Properties predicted by machine learning for known or invented materials (not simulated directly)

At the ML-r2SCAN level, Ru on AlGaAs2(001) shows an interfacial energy σ of 1.4 J m-2.
According to ML-r2SCAN, TaNbInGaTc2 (space group P31m) has an estimated energy gap of 0.0 eV.
At the ML-r2SCAN level, a-Si0.85Mg0.15O1.19N0.44 (remark: a learned potential made the glass) shows an E_form of -2.3 eV atom⁻¹.
At the ML-r2SCAN level, triclinic Ba3S9Sb2Sr (space group P-1) shows an electronic contribution to the dielectric constant from r2SCAN of 5.2.
According to ML-HSE06, on the structure from r2SCAN, Cu2Al2Se3S (space group C2) has an optical dielectric constant ε_∞ calculated with HSE06 of 6.0.
At the ML-r2SCAN level, monoclinic Gd5O12Y3 (space group C2/c) shows a formation energy per atom of -3.8 eV atom⁻¹.
According to ML-HSE06, monoclinic Ga2O7Sn2 (space group C2/m) has an electronic part of the relative permittivity (ε_el) of 3.5.
At the ML-r2SCAN level, Mg8Zn7NiSn8 (space group P-3m1) shows a resistivity ρ at 300 K of 28 μΩ cm.
At the ML-r2SCAN+rVV10 level, a (01-12)-oriented trigonal Na2Se2Zr surface (space group P-3m1) shows a work function Φ of 2.8 eV.
According to ML-r2SCAN+rVV10, dilute O at a substitutional site (OMg) in hexagonal Mg (space group P6_3/mmc) has an enthalpy of dissolution of the solute from its elemental form of -0.7 eV.
At the ML-r2SCAN with HSE06 band edges level, a NbCrN/diamond(001) Schottky junction (remark: this method failed a lab check) shows an n-type barrier height of 4.2 eV.
According to ML-r2SCAN with hybrid band edges, amorphous Ti0.8Nb0.2O2.1 on monolayer WSe2 (remark: a learned potential made the glass; this method failed a lab check) has a conduction band offset (insulator minus the semiconductor) of -0.4 eV.